Rough figures, taken from calculations and perturbed at random

Compound; Symmetry; System; Functional; Remark; Result
Si; -; defect pair of substitutional antimony and substitutional zinc (Sb_Si–Zn_Si); approximate HSE06; -; trap level Et − Ev (0/1-) 0.42 eV
ordered Hf0.5Zr0.5O2; Pc, No. 7; defect pair of aluminum incorporated on the zirconium sublattice and silicon incorporated on the hafnium sublattice (Al_Zr–Si_Hf), ordered alloy phase; approximate HSE06; "some electrons of Al_Zr–Si_Hf(-2) may be the host's own; some electrons of Al_Zr–Si_Hf(-3) may be the host's own"; trap level Et − Ev (2-/3-) 5.19 eV
α-Al2O3; R-3c; C on Al's site next to Ca on Al's site; approximate HSE06; -; trap level Et − Ev (1-/2-) 5.06 eV
m-HfO2; -; defect pair of carbon incorporated on the oxygen sublattice and tungsten incorporated on the hafnium sublattice (C_O–W_Hf); approximate HSE06; C_O–W_Hf can rearrange into a lower defect; trap level Et − Ev (0/1-) 3.78 eV
bixbyite Y2O3; -; defect pair of calcium incorporated on the yttrium sublattice and germanium incorporated on the yttrium sublattice (Ca_Y–Ge_Y); approximate HSE06; -; trap level Et − Ev (0/2-) 4.01 eV
C; Fd-3m, No. 227; defect pair of substitutional germanium and substitutional tin (Ge_C–Sn_C); approximate HSE06; "Ge_C–Sn_C(+2) may not be converged; Ge_C–Sn_C(+1) may not be converged"; trap level Et − Ev (2+/1+) 0.61 eV
ZnSe; -; defect pair of chlorine incorporated on the selenium sublattice and chlorine incorporated on the selenium sublattice (Cl_Se–Cl_Se); approximate HSE06; the host may rearrange around Cl_Se–Cl_Se(0); trap level Et − Ev (2+/0) 2.14 eV
monoclinic ZrO2; P21/c; C on O's site next to Nb on Zr's site; approximate HSE06; -; trap level Et − Ev (1-/2-) 4.52 eV
α-quartz SiO2; P3_221, No. 154; defect pair of nitrogen incorporated on the oxygen sublattice and a hydrogen interstitial (N_O–H_i); approximate HSE06; -; trap level Et − Ev (1+/0) 1.21 eV
InP; -; defect pair of cadmium incorporated on the indium sublattice and magnesium incorporated on the indium sublattice (Cd_In–Mg_In); approximate HSE06; the host may rearrange around Cd_In–Mg_In(0); trap level Et − Ev (0/1-) -0.1 eV
β-Si3N4; -; defect pair of oxygen incorporated on the nitrogen sublattice and a nitrogen vacancy defect (O_N–v_N); approximate HSE06; "O_N–v_N(-2) has rearranged away from the named sites; the host may rearrange around O_N–v_N(-3)"; trap level Et − Ev (2-/3-) 5.04 eV
GaN; -; defect pair of arsenic incorporated on the nitrogen sublattice and lithium incorporated on the gallium sublattice (As_N–Li_Ga); approximate HSE06; "As_N–Li_Ga(+2) can rearrange into a lower defect; As_N–Li_Ga(+2) has rearranged away from the named sites; As_N–Li_Ga can rearrange into a lower defect"; trap level Et − Ev (2+/1+) 0.71 eV
4H-SiC; -; defect pair of beryllium incorporated on the silicon sublattice and an oxygen interstitial (Be_Si–O_i); approximate HSE06; Be_Si–O_i can rearrange into a lower defect; trap level Et − Ev (0/1-) 1.26 eV
A-type La2O3; -; carbon incorporated on the lanthanum sublattice (C_La); approximate HSE06; "C_La(-3) can rearrange into a lower defect; C_La can rearrange into a lower defect; the host may rearrange around C_La(-3)"; trap level Et − Ev (1+/3-) 3.91 eV
bixbyite In2O3; -; defect pair of an indium vacancy defect and a hydrogen interstitial (v_In–H_i); approximate HSE06; "the host may rearrange around v_In–H_i(+2); the host may rearrange around v_In–H_i(+1)"; trap level Et − Ev (2+/1+) 0.08 eV
HfSiO4; I4_1/amd, No. 141; defect pair of nitrogen incorporated on the oxygen sublattice and nitrogen incorporated on the oxygen sublattice (N_O–N_O); approximate HSE06; -; trap level Et − Ev (1+/0) 2.62 eV
beta-Ga2O3; C2/m; Li on Ga's site next to S on O's site; approximate HSE06; -; trap level Et − Ev (2+/0) 2.18 eV